These calculated values have been blurred a little, so none is exact.

For Li on Ga's site next to Sn on Ga's site in beta-Ga2O3 (C2/m), the binding energy (neutral defects, positive means attraction) at the approximate HSE06 level of theory is 3.06 eV.
The short answer is that the approximate r2SCAN binding energy ((F_O-Sb_Sn)[2+] from F_O[1+] + Sb_Sn[1+], positive means attraction) for the (F_O + Sb_Sn) complex in rutile stannic oxide (P4₂/mnm) is -0.3 eV.
As for the SrSnO₃/CaZrO₃ heterojunction (substrate: CaZrO₃(001)), the valence band offset ΔE_v (positive if lower in CaZrO₃) with approximate dielectric-dependent hybrid + SOC comes out at about 0.0 eV.
Our approximate r2SCAN estimate of the interfacial segregation energy relative to bulk AlAs for Al- or Ga-site Cd at the AlAs-on-GaAs(001) interface (0.78 x 10^14 cm^-2) is -0.13 eV.
